Estimated by a model fitted to DFT

Compound & Theory & Work of separation [J/m2] \\
\hline
P63mc GaN(11-20) on Pnnm FeAs2(010) & ML-predicted r²SCAN+rVV10 & 1.39 \\